Calculated results with some random noise added

Calculations on Mg on Hf's site next to N on O's site in HfO2 [Pca21] with approximate hybrid DFT (HSE06) (remark: the host may rearrange around Mg_Hf–N_O(0); Mg_Hf–N_O(-1) has rearranged away from the named sites; the host may rearrange around Mg_Hf–N_O(-1)) yield an acceptor level (0/-) below Ec of 3.89 eV.